Surrogate-model predictions

{"formula": "cubic diamond (carbon)", "case": "H_i–Cu_i complex", "xc": "ML-estimated HSE06", "binding energy (positive if they attract) (between neutral defects) [eV]": 2.52}
{"formula": "hexagonal lanthanum oxide", "sg": "P-3m1", "case": "K_La–C_O complex", "xc": "ML-predicted HSE06", "remark": "shallow levels aren't counted", "transition level above valence band (-2/-3) [eV]": 3.66}
{"formula": "h-boron nitride", "sg": "P63/mmc", "case": "Zr_B–Si_N complex", "xc": "estimated HSE06", "binding energy (positive if they attract) (Si_N(-1) + Zr_B(0) → Si_N–Zr_B(-1)) [eV]": 1.15}
{"formula": "cuprite cuprous oxide", "case": "interstitial Pd (Pd_i) diffusion, q = 0", "xc": "surrogate r2SCAN", "migration barrier [eV]": 0.56}
{"formula": "rutile germanium dioxide", "case": "interstitial Cr (Cr_i) diffusion, q = +2", "xc": "ML-r2SCAN", "migration barrier [eV]": 1.14}
{"formula": "bulk 2H-tungsten disulfide", "case": "interstitial Sb (Sb_i) diffusion, q = +1", "xc": "surrogate r2SCAN", "migration barrier [eV]": 1.01}
{"formula": "α-alumina", "sg": "R-3c", "case": "V_O–Li_Al complex", "xc": "ML-predicted HSE06", "binding energy (positive if they attract) (Fermi level at the conduction band's bottom) [eV]": -0.2}
{"formula": "β-silicon nitride", "case": "H_i–Br_N complex", "xc": "estimated HSE06", "remark": "shallow levels aren't counted", "transition level above valence band (-1/-3) [eV]": 5.76}
{"formula": "cubic yttrium oxide", "case": "Zr_Y–Ti_Y complex", "xc": "ML-HSE06", "binding energy (positive if they attract) (Ti_Y(0) + Zr_Y(+1) → Ti_Y–Zr_Y(+1)) [eV]": 0.15}
{"formula": "bixbyite indium oxide", "case": "Y_In–K_In complex", "xc": "ML-predicted HSE06", "remark": "shallow levels aren't counted", "transition level above valence band (+1/0) [eV]": 0.42}
{"formula": "α-quartz silica", "case": "diffusion of O-site P via O vacancies, q = 0", "xc": "estimated r2SCAN", "migration barrier [eV]": 4.22}
{"formula": "monoclinic HfO2", "sg": "P21/c", "case": "Mn on Hf's site next to Y on Hf's site", "xc": "surrogate HSE06", "binding energy (positive if they attract) (Mn_Hf(-1) + Y_Hf(-1) → Mn_Hf–Y_Hf(-2)) [eV]": -0.01}
{"formula": "monoclinic gallium oxide", "case": "H_i–Nb_Ga complex", "xc": "ML-predicted HSE06", "remark": "shallow levels aren't counted", "transition level above valence band (+2/+1) [eV]": 3.11}
{"formula": "monoclinic ZrO2", "sg": "P21/c", "case": "C on O's site next to W on Zr's site", "xc": "ML-HSE06", "remark": "shallow levels aren't counted", "transition level below conduction band (+6/+4) [eV]": 2.97}
{"formula": "molybdenite (molybdenum disulfide)", "sg": "P63/mmc", "case": "Ga_S–F_S complex", "xc": "ML-estimated HSE06", "binding energy (positive if they attract) (F_S(0) + Ga_S(0) → F_S–Ga_S(0)) [eV]": 0.72}
{"formula": "zinc-blende gallium phosphide", "sg": "F-43m", "case": "Hf_Ga–C_P complex", "xc": "ML-estimated HSE06", "binding energy (positive if they attract) (C_P(-1) + Hf_Ga(+1) → C_P–Hf_Ga(0)) [eV]": 0.58}
{"formula": "ZnTe", "sg": "F-43m", "case": "O on Te's site next to interstitial Mn", "xc": "estimated HSE06", "remark": "shallow levels aren't counted", "transition level above valence band (+2/+1) [eV]": 0.25}
{"formula": "wurtzite aluminum nitride", "case": "diffusion of N-site As via N vacancies, q = -1", "xc": "ML-HSE06", "migration barrier [eV]": 4.85}
{"formula": "4H-silicon carbide", "sg": "P63mc", "case": "Cd_C–Al_Si complex", "xc": "estimated HSE06", "binding energy (positive if they attract) (Al_Si(-1) + Cd_C(-2) → Al_Si–Cd_C(-3)) [eV]": -1.35}
{"formula": "wurtzite gallium nitride", "sg": "P63mc", "case": "Li_i–Si_N complex", "xc": "estimated HSE06", "remark": "shallow levels aren't counted", "transition level above valence band (+2/+1) [eV]": 0.78}
{"formula": "Pt", "sg": "Fm-3m", "case": "H migration by the vacancy mechanism, fcc, on Pt's site, paired with a vacancy of Pt", "xc": "ML-estimated r2SCAN", "migration barrier [eV]": 0.6}
{"formula": "rhombohedral lanthanum aluminate", "case": "interstitial Sb (Sb_i) diffusion, q = -1", "xc": "ML-predicted HSE06", "migration barrier [eV]": 0.87}
{"formula": "silicon-I", "case": "Cr_i–Se_Si complex", "xc": "ML-HSE06", "binding energy (positive if they attract) (Se_Si(+1) + Cr_i(+1) → Se_Si–Cr_i(+2)) [eV]": 0.2}
{"formula": "zinc-blende InP", "sg": "F-43m", "case": "Na on In's site next to Si on In's site", "xc": "estimated HSE06", "remark": "shallow levels aren't counted", "transition level above valence band (0/-1) [eV]": 0.21}
{"formula": "cubic scandium oxide", "sg": "Ia-3", "case": "Ti_Sc–N_O complex", "xc": "estimated HSE06", "remark": "shallow levels aren't counted", "transition level above valence band (0/-1) [eV]": 4.55}
{"formula": "zircon-type ZrSiO4", "case": "interstitial Cd (Cd_i) diffusion, q = +2", "xc": "surrogate r2SCAN", "migration barrier [eV]": 0.12}
{"formula": "zircon-type hafnium silicate", "case": "interstitial W (W_i) diffusion, q = +3", "xc": "surrogate r2SCAN", "migration barrier [eV]": 1.01}
{"formula": "zinc-blende ZnSe", "case": "Sc_Zn–Mn_Zn complex", "xc": "estimated HSE06", "binding energy (positive if they attract) (Mn_Zn(-1) + Sc_Zn(+1) → Mn_Zn–Sc_Zn(0)) [eV]": 0.49}
{"formula": "alpha-calcium fluoride", "case": "Hf_Ca–Ag_Ca complex", "xc": "ML-estimated HSE06", "binding energy (positive if they attract) (Fermi level at the conduction band's bottom) [eV]": 0.29}
{"formula": "HfZrO4", "sg": "Pc", "case": "As on Zr's site next to Ge on Zr's site, an ordered alloy", "xc": "ML-HSE06", "binding energy (positive if they attract) (As_Zr(+1) + Ge_Zr(+1) → As_Zr–Ge_Zr(+2)) [eV]": 0.31}
{"formula": "wurtzite zinc oxide", "case": "V_O–Fe_Zn complex", "xc": "ML-HSE06", "remark": "shallow levels aren't counted", "transition level above valence band (+2/0) [eV]": 1.71}
{"formula": "fcc silver", "case": "diffusion of Ag-site Br via Ag vacancies", "xc": "ML-r2SCAN", "migration barrier [eV]": 0.64}